ML estimates for possibly hypothetical materials (not simulated directly)

When Hf₄AuGa₃(112) surface (space group Pmm2, No. 25) is calculated with ML-DFT (r2SCAN), the vacuum work function is 4.33 eV.
When Zn₂PdAg(001) surface (space group P4/mmm, No. 123) is calculated with ML-DFT (r2SCAN), the vacuum work function is 4.04 eV.
When the (312) surface of Hf24CuSi4Ge3 (space group Pm-3) is calculated with ML-DFT-PBEsol, the vacuum work function is 3.69 eV.
We ran ML-DFT (r2SCAN) on ZnW₅(100) surface (space group Cmmm, No. 65) and found that its vacuum work function is 4.90 eV.
When ScIrZn₂(112) surface (space group Cmcm, No. 63) is calculated with ML-DFT (r2SCAN), the vacuum work function is 4.07 eV.
When Au₃ZnGa(100) surface (space group P2₁/m, No. 11) is calculated with ML-DFT-PBEsol, the vacuum work function is 4.63 eV.
When the (0001) surface of CaTm3N4 (space group R-3m) is calculated with ML-DFT (r2SCAN), the vacuum work function is 2.75 eV.
We ran ML-DFT (r2SCAN) on Li₃C₂(101) surface (space group Pnnm, No. 58) and found that its vacuum work function is 2.18 eV.
We ran ML-DFT (r2SCAN) on Be₂BN(111) surface (space group Cmcm, No. 63) and found that its vacuum work function is 3.36 eV.
We ran ML-DFT (r2SCAN) on Sr₂SbO₄(112) surface (space group I4/mmm, No. 139) and found that its vacuum work function is 2.90 eV.
We ran ML-DFT (r2SCAN) on Ti₃TeO₄(001) surface (space group P4/mmm, No. 123) and found that its vacuum work function is 5.13 eV.
We ran ML-DFT (r2SCAN) on Mn₃TiS₆(2-1-13) surface (space group R3, No. 146) and found that its vacuum work function is 5.54 eV.